formula & method & remark & result \\
\hline
NaBiO3(0001) covered by AlInP2(100) [zincblende (110)] & ML-r²SCAN+rVV10 with HSE06 band edges & - & valence band offset (AlInP2 relative to NaBiO3) 2.14 eV \\
SrN6(001) covered by tetragonal BaTiO3(100) & ML-r²SCAN+rVV10 with HSE06 band edges & - & valence band offset (BaTiO3 relative to SrN6) 0.03 eV \\
BaO2(001) covered by cubic C(110) & ML-r²SCAN+rVV10 with HSE06 band edges & - & valence band offset (C relative to BaO2) -0.74 eV \\
Pcca BiGaO3(100) on P-4m2 HgCdTe2(100) [zincblende (110)], fit 2 & ML-r²SCAN+rVV10 with HSE06 band edges & - & valence band offset (BiGaO3 relative to HgCdTe2) -1.89 eV \\
SrBi2Ta2O9(100) covered by BaZrN2(001) & ML-r²SCAN+rVV10 with HSE06 band edges & - & valence band offset (BaZrN2 relative to SrBi2Ta2O9) 2.39 eV \\
BaMg2Bi2(10-11) covered by cubic C(110) & ML-r²SCAN+rVV10 with HSE06 band edges & - & valence band offset (C relative to BaMg2Bi2) -1.49 eV \\
Lu2Si2O7(110) covered by NaF(100) & ML-r²SCAN+rVV10 with HSE06 band edges & - & valence band offset (NaF relative to Lu2Si2O7) -2.34 eV \\
cubic ZrO2(111) covered by DyNiSb(100) & ML-r²SCAN+rVV10 with HSE06 band edges & 4f levels left out & valence band offset (DyNiSb relative to ZrO2) 4.12 eV \\
ZrMo2O8(20-1) covered by KZnF3(110) & ML-r²SCAN+rVV10 with HSE06 band edges & - & valence band offset (KZnF3 relative to ZrMo2O8) -0.61 eV \\
InPO4(010) covered by KMgF3(110) & ML-r²SCAN+rVV10 with HSE06 band edges & - & valence band offset (KMgF3 relative to InPO4) -2.01 eV \\
Fm-3m NaCl(110) on Fm-3m SnTe(100) & ML-r²SCAN+rVV10 with HSE06 band edges & - & valence band offset (NaCl relative to SnTe) -4.04 eV \\
Bi2In4S9(001) covered by Te(10-10) & ML-r²SCAN+rVV10 with HSE06 band edges & - & valence band offset (Te relative to Bi2In4S9) 1.33 eV \\
PbS(110) covered by La2O2Te(103) & ML-r²SCAN+rVV10 with HSE06 band edges & - & valence band offset (La2O2Te relative to PbS) -0.14 eV \\
Ge(110) covered by Lu2Sn2O7(110), coincidence cell 2 & ML-r²SCAN+rVV10 with HSE06 band edges & - & valence band offset (Lu2Sn2O7 relative to Ge) -3.30 eV \\
Bi2O2Te(103) covered by AgCd2GaS4(010) & ML-r²SCAN+rVV10 with HSE06 band edges & - & valence band offset (AgCd2GaS4 relative to Bi2O2Te) -0.98 eV \\
cubic GaN(111)A covered by HfS2(0001) & ML-r²SCAN+rVV10 with HSE06 band edges & - & valence band offset (HfS2 relative to GaN) 1.61 eV \\